Ge3PbO4 in C2/m by ML-DFT (r2SCAN) => highest phonon frequency 728 cm-1
orthorhombic YTiSi4 in Cmmm, No. 65 by ML-DFT (r2SCAN) => wavelength (dip in reflectance) 445 nm
ZnRe2O8 in P-3m1 by ML-r2SCAN+rVV10 shifted to the HSE06 gap => estimated onset above band gap 0.080 eV
SrLa3Si8Rh6Au2 in P-4m2 by ML-DFT (r2SCAN) => reflectance (450 nm) 40.7 %
In4Zn3Mg in P4mm by ML-DFT (r2SCAN) => bulk over shear modulus 4.67
orthorhombic Nb3In3Mo2 in Immm, No. 71 by ML-DFT (r2SCAN) => lowest plasma frequency 2.06 eV
orthorhombic CaIr6Zn5 in Cmmm, No. 65 by ML-DFT (r2SCAN) => interband ε2 (2 eV) 10.2
tetragonal LaNi2Al2 in I4/mmm, No. 139 by ML-DFT (r2SCAN) => sunlight absorbed by an opaque piece 35.4 %
triclinic C16H14CdN4O2S2 in P-1, No. 2 by ML-r2SCAN+rVV10 => minimum lattice thermal conductivity 0.807 W/(m K)
Ag2Mg3Zn2 in Immm by ML-DFT (r2SCAN) => absorption of a small sphere in water (400 to 700 nm) 9.4 μm²/μm³
orthorhombic Zr2MnNiPt2Sb3 in Imm2, No. 44 by ML-DFT (r2SCAN) => interband ε2 (1.25 eV) 11.5
La3Sc4B4 in Immm by ML-DFT (r2SCAN) => reflectance (650 nm) 52.1 %